Machine-learning estimates for real and hypothetical materials (not calculations)

niobium(V) oxynitride (NbON) (space group P2_1/c), H in an interstitial position by ML-HSE06 (remark: further charges may be stable) => (+/0) donor level above the valence band 2.75 eV
Zn5O4Se (space group C2/c) by ML-r2SCAN => mean κ_lat at room temperature with no phonon–isotope scattering (r2SCAN phonon BTE) 9.0 W/m-K
NaGeB3 (space group Pa-3) by ML-r2SCAN => incompressibility 106 GPa
calcium yttrium oxide CaYO3 (space group P2_1/c) by ML-r2SCAN => clamped-ion permittivity ε∞ computed with the r2SCAN functional 3.76
strontium scandium aluminum oxide Sr2ScAlO5 (space group Cm) by ML-HSE06 => estimated bandgap 4.97 eV
Pt5Mo4Cd (space group P4/mmm), (103) surface by ML-LDA => surface energy σ 2.55 J m-2
Im-3m Ta(111) on Fm-3m Rb2PtCl6(111) by ML-r2SCAN+rVV10 with HSE06 band edges (remark: this method failed a lab check) => ΦBn 0.48 eV
cesium strontium manganese chloride CsSrMnCl6 (space group P-1) by ML-HSE06 => electronic dielectric constant 2.91
hexagonal TaSi2(0001) on a hexagonal SrAs(10-10) substrate by ML-r2SCAN+rVV10 (remark: this method failed a lab check) => work of separation 1.83 J m-2
amorphous Ta41Ti34Ge16Zr9 oxide by ML-r2SCAN with HSE06's shift (remark: a learned potential made the glass; this method failed a lab check) => estimated Tauc optical gap 4.38 eV
yttrium nickel germanide YNi3Ge2 (space group C2/m) by ML-r2SCAN (remark: without LO-TO splitting) => maximum zone-center phonon frequency (no LO-TO splitting) 287 1/cm
barium tantalum fluoride BaTa3F6 (space group P6_3/mcm) by ML-r2SCAN => bare plasma frequency ωpl 1.79 eV
Cd0.5Mg0.5Te/CdSe0.125Te0.875 on CdTe(001) by ML-HSE06+SOC (remark: this method failed a lab check) => conduction band lineup (CdSe0.125Te0.875 measured from Cd0.5Mg0.5Te) -0.62 eV
BaGeUO6 (space group Pm) by ML-r2SCAN => total (electronic + ionic) dielectric constant 12.7
WSe2 in bilayer form by ML-r2SCAN+rVV10 (remark: this method failed a lab check) => work of separation 0.350 J m-2
intermetallic LaAcCu4 (space group C2/m) by ML-r2SCAN => bare plasma frequency ωpl 3.77 eV